Properties predicted by machine learning for real and hypothetical materials (not first-principles results)

When Sr2SiO4 (strontium orthosilicate) (space group Pnma, No. 62) is calculated with ML-r2SCAN0, the total (electronic + ionic) dielectric constant is 8.

We ran ML-r2SCAN+rVV10 on Li6Cd5GeAs4 (space group Imm2, No. 44) and found that its total (electronic + ionic) dielectric constant is 23.

We ran ML-DFT (r2SCAN) on Ac2O3 (actinium oxide) (space group P-3m1, No. 164) and found that its total (electronic + ionic) dielectric constant is 24.

We ran ML-r2SCAN and r2SCAN+rVV10 on CsK4As4 (space group P3, No. 143) and found that its total (electronic + ionic) dielectric constant is 10.